Estimated by a model fitted to DFT

Compound & Theory & Remark & Result \\
\hline
CuBr(110) with a ScGe(010) overlayer & estimated r²SCAN+rVV10 & this method failed a lab check: work of separation & ideal work of separation (W$_{sep}$) 1.1 J/m2 \\
Pt$_2$Si(100) with a MnPt(001) overlayer & estimated r²SCAN+rVV10 & - & ideal work of separation (W$_{sep}$) 3.7 J/m2 \\
KF(100) with a PrOCl(001) overlayer & estimated r²SCAN+rVV10 & - & ideal work of separation (W$_{sep}$) 0.2 J/m2 \\
ZnTe(110) with a CuAlSe$_2$(101) overlayer & estimated r²SCAN+rVV10 & - & ideal work of separation (W$_{sep}$) 0.5 J/m2 \\
GaS(0001) with a Ge$_2$As$_2$Te$_5$(0001) overlayer & estimated r²SCAN+rVV10 & - & ideal work of separation (W$_{sep}$) 0.2 J/m2 \\
C2/m CuAl(11-2) on F-43m ZnTe(110) & estimated r²SCAN+rVV10 & this method failed a lab check: work of separation & ideal work of separation (W$_{sep}$) 1 J/m2 \\
RbCaF$_3$(110) with a fcc Co(100) overlayer & estimated r²SCAN+rVV10 & this method failed a lab check: work of separation & ideal work of separation (W$_{sep}$) 0.6 J/m2 \\
BaZnOS(011) with a Ge(111) overlayer & estimated r²SCAN+rVV10 & - & ideal work of separation (W$_{sep}$) 1 J/m2 \\
Pd$_2$Si(0001) with a ZrRh$_3$(111) overlayer & estimated r²SCAN+rVV10 & - & ideal work of separation (W$_{sep}$) 3.8 J/m2 \\
Cmmm Ta5B6(010) on P63/mmc K3Bi(0001) & estimated r²SCAN+rVV10 & this method failed a lab check: work of separation & ideal work of separation (W$_{sep}$) 0.9 J/m2 \\
tetragonal GeO$_2$(101) with a Ca$_2$SiO$_4$(110) overlayer & estimated r²SCAN+rVV10 & - & ideal work of separation (W$_{sep}$) 0.6 J/m2 \\
Zr(0001) on TiSi(001) (FeB structure) & estimated r²SCAN+rVV10 & this method has passed no lab check, and failed one on pairs that react & separation work 3.4 J/m2 \\